Estimates from a network trained on simulations for materials that may not exist (not first-principles results):

| crystal | theory | n-type Schottky barrier height [eV] |
|---|---|---|
| interface between Fe(110) and LaOCl(001) | ML-r2SCAN+rVV10 with HSE06 band edges | 1.55 |
| interface between Cr(110) and MgF₂(110) | ML-r2SCAN+rVV10 with HSE06 band edges | 2.76 |
| interface between Cr(110) and BP(110) | ML-r2SCAN+rVV10 with HSE06 band edges | 1.21 |
| interface between Pd(111) and LiCl(001) | ML-r2SCAN+rVV10 with HSE06 band edges | 4.34 |
| Co(0001) on WO3(−101) (monoclinic tungsten trioxide structure) | ML-r2SCAN+rVV10 with HSE06 band edges | -0.01 |
| interface between Pb(111) and LiCl(001) | ML-r2SCAN+rVV10 with HSE06 band edges | 3.66 |
| interface between RuAl(110) and K-terminated KMgF₃(001) | ML-r2SCAN+rVV10 with HSE06 band edges | 4.90 |
| Rh(001) on ZrO2(001) (baddeleyite structure) | ML-r2SCAN+rVV10 with HSE06 band edges | 1.76 |
| interface between Zn(0001) and BeO(101̄0) | ML-r2SCAN+rVV10 with HSE06 band edges | 4.86 |
| interface between Cu(111) and α-cristobalite-structured SiO₂(001) | ML-r2SCAN+rVV10 with HSE06 band edges | 3.45 |
| interface between Ni(001) and Li₃PO₄(110) | ML-r2SCAN+rVV10 with HSE06 band edges | 4.45 |
| Zn(0001) on WO3(−101) (monoclinic tungsten trioxide structure) | ML-r2SCAN+rVV10 with HSE06 band edges | 0.11 |
| interface between Rh(001) and BaO(110) | ML-r2SCAN+rVV10 with HSE06 band edges | 1.01 |
| interface between Os(0001) and Sb₂O₃(100) | ML-r2SCAN+rVV10 with HSE06 band edges | 1.35 |
| interface between Au(001) and CaO(001) | ML-r2SCAN+rVV10 with HSE06 band edges | 3.43 |
| Ag(001) on KMgF3(110) (cubic perovskite structure) | ML-r2SCAN+rVV10 with HSE06 band edges | 3.33 |
| interface between Ti(0001) and baddeleyite-structured ZrO₂(1̄11) | ML-r2SCAN+rVV10 with HSE06 band edges | 1.03 |
| interface between RuAl(110) and Li₂SiO₃(100) | ML-r2SCAN+rVV10 with HSE06 band edges | 3.16 |
| interface between Cu(001) and corundum-structured Ga₂O₃(011̄2) | ML-r2SCAN+rVV10 with HSE06 band edges | 1.34 |
| interface between Ga(010) and LaGaO₃(010) | ML-r2SCAN+rVV10 with HSE06 band edges | 2.32 |
| interface between Ir(111) and Sc₂O₃(110) | ML-r2SCAN+rVV10 with HSE06 band edges | 2.77 |
| interface between Ir(111) and Nb₂O₅(111) | ML-r2SCAN+rVV10 with HSE06 band edges | 0.91 |
| interface between Pd(111) and MgCO₃(101̄4) | ML-r2SCAN+rVV10 with HSE06 band edges | 3.28 |
| Zn(0001) on Li2CO3(001) (zabuyelite structure) | ML-r2SCAN+rVV10 with HSE06 band edges | 3.57 |